Estimates from a network trained on simulations for known or invented materials (not calculations)

With ML-r²SCAN+rVV10, we obtain for Cs2Zn3SiAs4 (C222) a mean κ_lat at 300 K with no phonon–isotope scattering (r2SCAN phonon BTE) of 1.60 W/m·K.

With ML-r2SCAN, we obtain for Sr2Mn3O8 (C2/m) (temperature: 300) a mean κ_lat at 300 K with no phonon–isotope scattering (r2SCAN phonon BTE) of 11.6 W/m·K.

With ML-r2SCAN, we obtain for Ba2SrB6O12 (R-3c) (evaluated at temperature T = 300 K) an isotopically pure lattice thermal conductivity of 1.28 W/m·K.

Calculations on CsLi3Ca2Ge2Te8 (P-6m2) with ML-r²SCAN+rVV10 yield a mean κ_lat at 300 K with no phonon–isotope scattering (r2SCAN phonon BTE) of 0.72 W/m·K.

Calculations on BaSr2Mn9S12 (R32) (at 300 K) with ML-r2SCAN yield an isotopically pure lattice thermal conductivity of 1.22 W/m·K.

Calculations on YSb3Se6 (P21/c) with ML-r²SCAN+rVV10 yield a mean κ_lat at 300 K with no phonon–isotope scattering (r2SCAN phonon BTE) of 0.83 W/m·K.

Calculations on BiMgO2F (P4mm) (at 300 K) with ML-r²SCAN+rVV10 yield an isotopically pure lattice thermal conductivity of 7.6 W/m·K.

Calculations on Cs2AgYBr6 (Fm-3m) with ML-r²SCAN+rVV10 yield a mean κ_lat at 300 K with no phonon–isotope scattering (r2SCAN phonon BTE) of 0.40 W/m·K.

Calculations on Be2AlCN (P1) with ML-r²SCAN+rVV10 yield a mean κ_lat at 300 K with no phonon–isotope scattering (r2SCAN phonon BTE) of 48 W/m·K.

With ML-r²SCAN+rVV10, we obtain for In7Ir9Se24 (R3) a mean κ_lat at 300 K with no phonon–isotope scattering (r2SCAN phonon BTE) of 4.4 W/m·K.

With ML-r2SCAN, we obtain for CaMg(PO4)Br (C2/c) a mean κ_lat at 300 K with no phonon–isotope scattering (r2SCAN phonon BTE) of 1.55 W/m·K.

Calculations on IrSi3As3 (Pmn21) with ML-r2SCAN yield a mean κ_lat at 300 K with no phonon–isotope scattering (r2SCAN phonon BTE) of 28.2 W/m·K.